Estimates, from a fitted model

# ML-estimated electron effective mass [m0]; ML-estimated band gap [electron volts]
Zn₀.₉Cd₀.₁S, 0.218 3.39
CuBiRh2AgS6, 0.64 0.64
In₀.₃Au₀.₇N, 0.231 0.93
La₀.₈₄Sb₀.₁₆Se, 0.53 1.15
Hg₃N₂, 0.181 0.90
HgNaP, 0.098 0.48
NbBr0.25Cl4.75, 4.18 2.65
Cd₁.₄₅In₁.₁Ir₀.₀₁₃₅Sn₀.₄₃₆₅O₄, 0.191 2.82
HgIn2O4, 0.182 2.37
CdCl, 0.485 3.54
GaInNi₃O₆, 0.302 2.94
Cd₂O (space group Pn-3m), 0.156 0.94
K7Te4, 0.54 1.39
ZnBi2O4, 0.63 2.55
CuIn₂S₄, 0.349 1.09
AgHo₂O₁₂Si₄, 2.44 4.41
As₂HgSe₄, 0.266 1.45
Sn0.21Pb0.79Se, 0.0479 0.05
Cd2Si, 0.155 0.51
CuIn5O8, 0.251 2.04
OsS₄Ti, 0.70 0.63
BiClSe, 0.382 1.52
KSe, 0.472 1.70
K₀.₈Cs₀.₂HgSb (space group P6₃/mmc), 0.051 0.28